Properties predicted by machine learning for real and hypothetical materials (not calculations):

Calculations on the a-Si0.6Pr0.4O1.8/4H-SiC interface with ML-r²SCAN with hybrid band edges (remark: a learned potential made the glass; this method failed a lab check; 4f levels left out) yield a conduction band offset (Si0.6Pr0.4O1.8 minus 4H-SiC) of 1.91 eV.